# Approximate values from a learned model for materials that may not exist (not first-principles results)

Compound & Symmetry & Functional & Resistivity–mean free path product along the best axis [×10⁻¹⁶ Ω m²] \\
\hline
NiPd$_{6}$Si$_{2}$ & Fmmm & ML-DFT-r2SCAN & 11 \\
Y2Co3Ga4 & Fmmm & ML-DFT-r2SCAN & 16 \\
Pt$_{2}$PdIn & P-1 & ML-DFT-r2SCAN & 11 \\
Ni2AuTl3 & P4/mmm & ML-DFT-r2SCAN & 11 \\